Surrogate-model predictions

formula, space group, case, theory, remark, result
alpha-quartz SiO2, P3221, nearest-neighbor pair of a Cu_i interstitial and Na in place of one Si atom, estimated HSE06, -, binding energy associated with Na_Si(+1) + Cu_i(+1) → Na_Si–Cu_i(+2) 1.95 eV
monoclinic ZrO2, -, interstitial Al in the +1 charge state, ML-predicted r2SCAN, -, migration barrier 2.5 eV
silicon, -, Pt on Si's site next to interstitial Mn, surrogate HSE06, -, stabilization energy of the pair in Pt_Si(0) + Mn_i(+2) → Pt_Si–Mn_i(+2) 0.9 eV
monoclinic HfO2, P21/c, As_O-Si_Hf complex, ML-estimated HSE06, -, charge-conserving binding energy for As_O(+7) + Si_Hf(0) → As_O–Si_Hf(+7) 2.82 eV
α-Al2O3, R-3c, Sn on Al's site next to Zr on Al's site, ML-predicted HSE06, shallow levels aren't counted, transition level above valence band (-1/-2) 7.46 eV
4H-SiC, -, complex of Ga substituting for Si and a N_i interstitial, ML-predicted HSE06, shallow levels aren't counted, +1/0 thermodynamic level (from VBM) 0.53 eV